Please note that all values here are machine-learned estimates of the indicated method's results, not actual calculations or measurements. Some random noise has been added.

Next is the vanadium interstitial held at a monovacancy with one B substituted in its first shell in germanium, where estimated HSE06 puts the interstitial detachment energy (cost of moving the added interstitial far from the cluster, all species neutral) at 4.2 eV.
The binding energy (separated minus paired, all defects neutral) that estimated HSE06 assigns to Co at a site normally held by Ca paired with Si at a site normally held by F at nearest-neighbour distance in CaF2 is 7.8 eV.
Checked the estimated HSE06 binding energy for substitutional W on the Zn site adjacent to H at an interstitial site in ZnS (F-43m) (remark: all defects neutral) and got 2.2 eV.
Estimated HSE06 puts the sequential binding energy (energy with which the preformed neutral cluster holds one further neutral interstitial) for the Ag interstitial attached to a vacancy with three Bi on neighbouring lattice sites in Ge (Fd-3m) at about 1.7 eV.
For S occupying one O site immediately neighbouring an interstitial Cr atom in monoclinic HfO2 (remark: all defects neutral), the binding energy at the estimated HSE06 level of theory is 0.5 eV.
In the case of La(111)/B-ended Ta2B(001) (CuAl2 structure) with 5.2 atoms of O per square nanometre between film and substrate (remark: this method has passed no lab check, and failed one on pairs that react), the interfacial work of separation (both surfaces relaxed, impurity retained by the one that binds it more strongly) from estimated r2SCAN+rVV10 is about 2.2 J/m2.
